Estimates for ideal, clean interfaces

crystal; theory; remark; interface separation energy [J m⁻²]
Pm-3m MgPd(100) on F-43m InSb(110); ML-r2SCAN+rVV10; this method failed a lab check: work of separation; 2.1
Co2MnSi (110) [Fm-3m]/Sc5Si3 (10-10) [P63/mcm]; ML-r2SCAN+rVV10; -; 3.6
Im-3m Ra(110) on I-4 Ni3P(100); ML-r2SCAN+rVV10; -; 2.1
Zr5Al3C (10-10) [P63/mcm]/Mn5Ge3 (10-10) [P63/mcm]; ML-r2SCAN+rVV10; -; 2.8
MgB9N (0001) [R-3m]/PdF4 (010) [Fdd2]; ML-r2SCAN+rVV10; -; 6.4
Zn (0001) [P63/mmc]/SiO2 (10-10) [P3221]; ML-r2SCAN+rVV10; this method failed a lab check: work of separation; 1.6
Co2MnGe (100) [Fm-3m]/BaHfN2 (001) [P4/nmm]; ML-r2SCAN+rVV10; this method failed a lab check: work of separation; 1.8
FeB (210) [Pnma]/NdB3O6 (10-1) [C2/c]; ML-r2SCAN+rVV10; this method failed a lab check: work of separation; 0.7
Cmcm Zr3AlN(001) on Pnma LaYO3(100); ML-r2SCAN+rVV10; this method failed a lab check: work of separation; 1.9
MoSi2 (101) [I4/mmm]/Fe (110) [Im-3m]; ML-r2SCAN+rVV10; -; 4.2
RbCl (100) [Fm-3m]/ZnF2 (110) [P42/mnm]; ML-r2SCAN+rVV10; -; 0.4
P-421m BaTe3(100) on R-3m Sr2NBr(0001); ML-r2SCAN+rVV10; -; 0.3
YGa2 (0001) [P6/mmm]/TiSi2 (001) [Fddd]; ML-r2SCAN+rVV10; -; 2.5
ZrTe2 (0001) [P-3m1]/IrO2 (101) [P42/mnm]; ML-r2SCAN+rVV10; -; 0.5
Cr3Si (111) [Pm-3n]/AlInN2 (010) [Pmc21] [wurtzite (10-10)]; ML-r2SCAN+rVV10; this method failed a lab check: work of separation; 3.8
CrB (010) [Cmcm]/AlTaO4 (010) [Pbcn]; ML-r2SCAN+rVV10; this method failed a lab check: work of separation; 2
PbTe (110) [Fm-3m]/HoNiSb (110) [F-43m]; ML-r2SCAN+rVV10; -; 1.6
SrTiO3 (100) [Pm-3m]/HfSe2 (0001) [P-3m1]; ML-r2SCAN+rVV10; -; 0.5
Ta2C (10-10) [P-3m1]/CdSe (10-10) [P63mc]; ML-r2SCAN+rVV10; this method failed a lab check: work of separation; 2.2
Ni2Si (001) [Pnma]/Pd2Si (11-21) [P-62m]; ML-r2SCAN+rVV10; -; 3.1
Gd3NbO7 (100) [Cmcm]/SnSe (010) [Cmcm]; ML-r2SCAN+rVV10; -; 0.7
I4/mcm Ir3Si(110) on Pnma LaCrO3(100); ML-r2SCAN+rVV10; this method failed a lab check: work of separation; 2.1
Pd7Se2 (100) [P21/c]/Ta2GaC (0001) [P63/mmc]; ML-r2SCAN+rVV10; -; 4.3
P63/mmc Ti3Al(10-10) on P6322 Ni3N(11-21); ML-r2SCAN+rVV10; -; 5.2
RuAl (111) [Pm-3m]/HoTe (100) [Fm-3m]; ML-r2SCAN+rVV10; -; 2.7
Nb2B3 (010) [Cmcm]/PtSn2 (111) [Fm-3m]; ML-r2SCAN+rVV10; -; 2.5
TaN (100) [Fm-3m]/CaO2 (001) [I4/mmm]; ML-r2SCAN+rVV10; this method failed a lab check: work of separation; 2.6
Pbcn W2C(101) on P4/mmm MnIr(110); ML-r2SCAN+rVV10; -; 4.5
P-3m1 La2O2Se(0001) on C2/m As2Te3(001); ML-r2SCAN+rVV10; -; 0.4
VH2 (110) [Fm-3m]/InTe (110) [Fm-3m]; ML-r2SCAN+rVV10; -; 1.3
TiTe2 (0001) [P-3m1]/HfB2 (0001) [P6/mmm]; ML-r2SCAN+rVV10; -; 2.2
Pnnm CuSe2(101) on Cmce Ba5Sb4(201); ML-r2SCAN+rVV10; this method failed a lab check: work of separation; 1.2